Surrogate-model predictions for possibly hypothetical materials (not first-principles results).

P63/mmc Ti2InN(0001) on P-6m2 NbN(10-10)
functional: ML-r2SCAN+rVV10
remark: this method failed a lab check
interfacial work of separation: 4.89 J m-2

Ca3Zn2H in No. 165
functional: ML-DFT (r2SCAN)
Drude plasma energy ħΩ_p: 3.61 eV

Al2Ti2O7 in C2/m, (111) surface, from the bulk band edges
functional: ML-r2SCAN+U
valence band maximum below the vacuum level: 7.48 eV

strontium yttrium oxide in No. 227
functional: ML-PBE0
high-frequency dielectric constant: 3.27

Cmcm sodium tetrafluoroaluminate (010) on top of P-4m2 AlInAs2(100) [zincblende (110)], coincidence cell 2
functional: ML-r2SCAN+rVV10
remark: this method failed a lab check
interfacial work of separation: 0.25 J m-2

F-43m zinc selenide (100)/Fm-3m cadmium oxide (100) stack
functional: ML-r2SCAN+rVV10 with HSE06 band edges
valence band discontinuity ΔE_v (positive if higher in ZnSe): 0.91 eV

amorphous Sn–In–Ga–Te (49 at.% Sn, 14 at.% In, 13 at.% Ga and 24 at.% Te)
functional: ML-r2SCAN+rVV10
remark: a learned potential made the glass
energy of formation ΔE_f: -0.01 eV atom⁻¹

YB12 in Fm-3m
functional: ML-DFT (r2SCAN)
modulus of rigidity: 212 GPa